| compound | method | remark | interlayer separation energy [J/m²] |
|---|---|---|---|
| bilayer Ti5P2Te4 | ML-r²SCAN+rVV10 | this method failed a lab check | 0.38 |